Machine-learning estimates, not calculations

dinickel boride (110) (I4/mcm)/Zr3GeO8 (001) (I-42m) interface | ML-estimated r2SCAN+rVV10 (remark: this method failed a lab check: work of separation) | ideal work of separation (W_sep): 1.7 J m-2
pentatitanium trisilicide (10-11) (P63/mcm)/VTc (111) (Pm-3m) interface | ML-estimated r2SCAN+rVV10 | ideal work of separation (W_sep): 4.81 J m-2